Rough figures, taken from calculations and perturbed at random

Task: estimate the approximate DFT-HSE06 result for a defect pair of an yttrium dopant on a hafnium site and a tantalum dopant on a hafnium site in hafnium oxide (HfO<sub>2</sub>) [#29].
Answer: association energy (Ta<sub>Hf</sub><sup>+</sup> + Y<sub>Hf</sub><sup>-</sup> -> (Ta<sub>Hf</sub>–Y<sub>Hf</sub>)<sup>0</sup>, isolated defects minus complex) 0.15 eV

Task: estimate the approximate DFT-HSE06 result for a defect pair of interstitial lithium and platinum at a substitutional site in diamond cubic silicon.
Answer: association energy (Pt<sub>Si</sub><sup>-</sup> + Li<sub>i</sub><sup>+</sup> + e⁻ -> (Pt<sub>Si</sub>–Li<sub>i</sub>)<sup>-</sup>, isolated defects minus complex) 1.41 eV